All results below come from a machine-learned surrogate that estimates what the named method would give; none is a calculation or measurement. Some random noise has been added.

Entry for the nearest-neighbour configuration of a single Mn interstitial and the N_i defect in β-Ga2O3: ML-estimated HSE06 binding energy (neutral pair relative to its separate neutral parts, positive if bound) = 4.3 eV.
For a single Se atom replacing O with the Ga_Hf substitutional defect as its nearest neighbour in Hf0.5Zr0.5O2 in hafnia's polar orthorhombic form, with Hf and Zr in alternate (001) planes, the neutral binding energy (referenced to the two isolated neutral defects, positive if pairing is favoured) at the ML-estimated HSE06 level of theory is 2.26 eV.
The entry for the W-on-Ga substitution adjacent to Br at a site normally held by P in GaP records the ML-estimated HSE06 pair binding energy (energy of the isolated neutral defects minus that of the neutral pair) as 0.2 eV.
What does ML-estimated HSE06 give for the defect-defect binding energy of the Hf interstitial paired with the O interstitial at nearest-neighbour distance in rhombohedral LaAlO3 (remark: all defects neutral)? 5.9 eV.
Next is a single F atom replacing Te in the first coordination shell of the Si_Te substitutional defect in zinc-blende CdTe, where ML-estimated HSE06 puts the binding energy (energy released when two neutral defects form a neutral pair) at 1.3 eV.
The ML-estimated HSE06 result for the neutral-state binding energy of one Cl atom in an interstitial position as a nearest neighbour of Ag substituting for Sn in SnO is 0.8 eV.
Using ML-estimated HSE06, we find that the binding energy (drop in energy from two distant neutral defects to one neutral pair) for tetragonal SrTiO3 containing H substituting for O and one Bi atom in place of a host O atom as nearest neighbours is -0.1 eV.
When a single In atom replacing Al in the first coordination shell of S occupying one As site in zinc-blende AlAs is treated with ML-estimated HSE06, the defect-pair binding energy (all species neutral, positive for attraction) is 0.47 eV.
